Estimates, from a fitted model

Columns: ML-estimated band-gap energy [eV]; ML-estimated volume per atom [Å³]
MgNi2O3 3.8 9.2
Si2GeBi4O12 (I-43d, No. 220) 4.1 14.3
C0.8O0.2 2.3 10.7
Li0.5Si0.75Ge0.25Pb1.75S4 2.2 24
Eu3Cd6In2GaSb9 0.36 29
Bi1.99Sn0.01Te2S 0.29 31
Rb3MnBr5 4.7 36
Zn0.3Al0.7Sb0.73S0.27 1.3 26
KLiZn2O3 (P4_2/mnm, No. 136) 3.5 12.6
As4INaO6 (Pnma, No. 62) 3.2 17.6
Ba0.95Ca0.05Zn2P2 0.71 21
Rb2AgSnS4 2.3 29
GaCuSeS2 1.7 21
Sr6Te0.75Se4.25S 3.5 30
Ge0.94Si0.06P 1.1 21
S0.85O0.15 2.7 24